Machine-learning estimates, not calculations

ML-HSE06 run on c-Si, Cu_i interstitial beside Sb on the Si site finished: binding energy associated with Sb_Si(+1) + Cu_i(0) → Sb_Si–Cu_i(+1) = 0 eV